Machine-learning estimates, not calculations

Calculations on In migration by the vacancy mechanism in SiC [F-43m] (3C, on Si's site, paired with a vacancy of Si, charge +3) with estimated r²SCAN yield a migration barrier of 6.15 eV.